Approximate values from a learned model:

With ML-r2SCAN and r2SCAN+rVV10, we obtain for ordered Mg0.5Hg0.5Se2 (P4_2/nmc) a high-frequency dielectric constant of 8.1. With ML-r2SCAN, we obtain for a dilute solid solution of ruthenium in Ca (calcium) (Fm-3m) a heat of solution ΔH_sol from the pure element of 0.83 eV. With ML-r2SCAN, we obtain for Sc8GeP3Te4 (R-3m) a predicted bandgap energy of 0.00 eV. Calculations on amorphous Ni–Ta–Pd (74 at.% Ni, 16 at.% Ta and 10 at.% Pd) with ML-r2SCAN (remark: a learned potential made the glass) yield a density (d) of 11.44 g/cm³. With ML-r2SCAN+D4, we obtain for P3Ir (R3m) an incompressibility of 173 GPa. With ML-r2SCAN+rVV10, we obtain for a dilute solid solution of magnesium in P (phosphorus) (R-3m) a heat of solution ΔH_sol from the pure element of -0.17 eV. With ML-r2SCAN+U, we obtain for the (10-1) surface of Ba3YTi2O8 (P-1) (from the bulk band edges) a VBM depth below vacuum of 2.10 eV. With an ML model of a dielectric-dependent hybrid with spin–orbit coupling, we obtain for the BaTiO3/LaScO3 interface (substrate: Sr0.5Pb0.5SnO3(001)) (remark: this method failed a lab check) a CBO (LaScO3 − BaTiO3) of 2.76 eV.